In place of calculations or measurements, all entries below give a machine-learned model's estimate of what the named method would yield. Some random noise has been added.

Note on a substitutional magnesium dopant complexed with a substitutional indium dopant (MgGe–InGe) in diamond-cubic germanium (Fd-3m): binding energy (positive if they attract) (between neutral defects) with estimated HSE06 hybrid DFT is 0.4 eV.
The table lists the estimated HSE06 hybrid DFT binding energy (positive if they attract) (between neutral defects) for interstitial N next to interstitial Ni in β-Ga2O3 (C2/m) as 4.00 eV.
For interstitial W at the boundary between SiGe(110) and a film of Ni2Si (remark: an idealized interface), we find the estimated r2SCAN meta-GGA dopant segregation energy to be about -2.4 eV.
Note on the interface between CuZn(110) and rock salt-structured TaN(001) containing 10.4 atoms/nm² of Mg (remark: this method has passed no lab check, and failed one on pairs that react): impurity-modified work of separation with estimated r²SCAN+rVV10 is about 2.4 J m⁻².
Entry for substitutional B at the junction of LaPb3 and Ge(001) (remark: an idealized interface): estimated r2SCAN meta-GGA segregation energy per atom (most stable interface position minus a position inside the semiconductor) = -1.0 eV.
The estimated HSE06 hybrid DFT prediction for the binding energy (positive if they attract) (between neutral defects) of Li in an interstitial position paired with C incorporated on the Ge sublattice (Li_i–C_Ge) in α-quartz germanium dioxide (P3121) is 1.62 eV.
Here the segregation energy (dopant energy at the best interface site minus that inside the semiconductor) for Sn occupying one Si site located at the Si(111)/Ga (α-gallium) boundary (remark: an idealized interface) is given by estimated r2SCAN meta-GGA as -0.4 eV.
For Cl at an interstitial site located at the Si(110)/AuSn boundary (remark: an idealized interface), we find the estimated r2SCAN meta-GGA segregation energy per atom (most stable interface position minus a position inside the semiconductor) to be about -4.69 eV.
Going by estimated HSE06 hybrid DFT, the pairing energy for neutral defects (> 0 is attractive) for a V_As-Se_As pair in gallium arsenide (GaAs) should be about 0.54 eV.
Q: What is the estimated r2SCAN meta-GGA segregation energy (minimum dopant energy over interface sites minus its energy within the semiconductor) for As substituting for Si at the plane of contact between NbB and Si(111) (remark: an idealized interface)? A: about -0.6 eV.
